This document contains no calculations or measurements, only machine-learned estimates of what each named method would give. Some random noise has been added.

Evaluating the interfacial segregation energy for an interstitial C atom where YSb meets Si(111) (remark: an idealized interface) with ML-predicted r2SCAN meta-GGA gives -3.2 eV.
The ML-predicted r2SCAN meta-GGA prediction for the segregation energy per atom (most stable interface position minus a position inside the semiconductor) of a single Zn atom replacing Si at the interface of SiGe(100) with an overlayer of CoSi₂ (remark: an idealized interface) is about -0.6 eV.
Method: ML-predicted HSE06 hybrid DFT; property: total binding energy; structure: a monovacancy with one Sn and one C substituted in its first shell in diamond cubic elemental silicon (Fd-3m) (remark: all defects neutral); value: 1.6 eV.
Going by ML-predicted r2SCAN meta-GGA, the film-substrate work of separation (including relaxation, with the impurity remaining on the surface where it is more stable) for Al(111) on SnO₂(110) (rutile type) with a sheet density of 1.2e15 N atoms per cm² trapped beneath the film (remark: not checked against measurements) should be about 2.2 J/m².
Within the ML-predicted r2SCAN meta-GGA approximation, the segregation energy (minimum dopant energy over interface sites minus its energy within the semiconductor) for a single Na interstitial at the interface between amorphous Y₀.₉Hf₀.₁O₁.₅₅ and SiGe₃(001) (remark: an idealized interface; a learned potential made the glass) takes the value about -3.4 eV.
In the case of a pair made of substitutional tellurium on the oxygen site and substitutional zinc on the indium site in bixbyite indium oxide (#206), the pair binding energy (energy released on pairing) for neutral defects from ML-predicted HSE06 hybrid DFT is 2.42 eV.
We consider the Cr_i defect located at the Si(110)/Pt₇Cu (relaxed from COD 9017665) boundary (remark: an idealized interface), for which the ML-predicted r2SCAN meta-GGA interfacial segregation energy (energy at the preferred interface site, taking the semiconductor interior as zero) is -1.4 eV.
ML-predicted HSE06 hybrid DFT predicts the interstitial detachment energy (cost of moving the added interstitial far from the cluster, all species neutral) for a single Nb interstitial trapped by a vacancy with one Al on neighbouring lattice sites in diamond-cubic Ge to be about 2.42 eV.
Result for a nearest-neighbor W_{i}–Ga_{Ge} pair in zinc blende Si0.5Ge0.5 (F-43m, ordered alloy structure), ML-predicted HSE06 hybrid DFT level, binding energy (positive if bound) for neutral defects: 1.4 eV.
